Provenance: each value below was estimated by a machine-learned model emulating the named method, and none was calculated or measured. Some random noise has been added.

The ML-estimated HSE06 value of the neutral-state binding energy for one C atom in place of a host Si atom and an interstitial Zr atom on neighbouring sites in SiGe, ordered as zinc blende (the real alloy is random) is 0.7 eV.
The predicted pair stabilization energy (energy saved by combining two neutral defects into a neutral complex) for W on the Ge sublattice with P on the Ge sublattice as its nearest neighbour in SiGe, using ML-estimated HSE06, is about 1.5 eV.
For a single Na interstitial added to the Ga3V complex in Si, the capture energy (drop in energy on adding one neutral interstitial to the neutral cluster) expected from ML-estimated HSE06 is 2.1 eV.
This section concerns the nearest-neighbour configuration of F on the Ge sublattice and the F-on-Ge substitution in germanium, whose defect-pair binding energy (all species neutral, positive for attraction) in ML-estimated HSE06 is 1.9 eV.
ML-estimated HSE06 | the 1NN complex of a single Cd atom replacing Ge with one Mo atom in place of a host Ge atom in Ge (remark: all defects neutral) | binding energy | 0.5 eV
Modelling the 1NN complex of one Li atom in an interstitial position with a substitutional Se atom in Ge with ML-estimated HSE06, one finds that the defect-pair binding energy (all species neutral, positive for attraction) is 0.16 eV.
For the Cu interstitial added to the NV complex in germanium, ML-estimated HSE06 gives the interstitial detachment energy (cost of moving the added interstitial far from the cluster, all species neutral) as 3.2 eV.
[ML-estimated HSE06] The binding energy for one Se atom in place of a host Si atom adjacent to the Mn interstitial in Si (Fd-3m) (remark: all defects neutral) is 0.4 eV.
For Mg occupying one Si site and the F_Si substitutional defect on neighbouring sites in silicon, we find the ML-estimated HSE06 neutral complex binding energy to be about 3.08 eV.
For reference, the ML-estimated HSE06 attachment energy (one extra neutral interstitial joining a neutral cluster, positive if bound) for the defect in silicon made by adding one Ag atom in an interstitial position to the Ga4V complex is about 3.0 eV.
Within ML-estimated HSE06, the binding energy (cost of moving the two defects far apart, all species neutral) for the first-neighbour pair formed by the Bi_Ge substitutional defect and substitutional Cu in germanium comes to 1.3 eV.
ML-estimated HSE06 puts the interstitial binding energy (relative to the existing neutral cluster and a distant neutral interstitial, positive if bound) for a single Co interstitial attached to the Sn4V cluster in Si at 1.3 eV.
ML-estimated HSE06 binding energy (cost of moving the two defects far apart, all species neutral) for a pair of adjacent defects in SiGe, ordered as zinc blende (the real alloy is random) comprising the Ge monovacancy and Ba at a site normally held by Ge: 3.3 eV.
ML-estimated HSE06 predicts the binding energy (cost of moving the two defects far apart, all species neutral) for SiGe, ordered as zinc blende (the real alloy is random) with O at a site normally held by Si sitting right next to an extra Cu atom between lattice sites to be 1.9 eV.
Note on Mn occupying one Si site next to substitutional O on the Si site in Si: neutral binding energy (referenced to the two isolated neutral defects, positive if pairing is favoured) with ML-estimated HSE06 is about 2.13 eV.
When the first-neighbour pair formed by one Cl atom in place of a host Si atom and interstitial B in silicon is treated with ML-estimated HSE06, the binding energy (separated minus paired, all defects neutral) is about 3.98 eV.
